# Values estimated by a neural network for real and hypothetical materials (not simulated directly)

ML-HSE06 + spin-orbit coupling run on In0.9375Ga0.0625As0.8125Sb0.1875/CdTe on GaAs(110) (remark: this method failed a lab check) finished: electron barrier from the first layer into the second = 0.3 eV